Estimated by a model fitted to DFT

- I4/mcm Ta2B(101) on I4/mmm MoSi2(110): ML-predicted r2SCAN+rVV10 work of separation 4.28 J/m²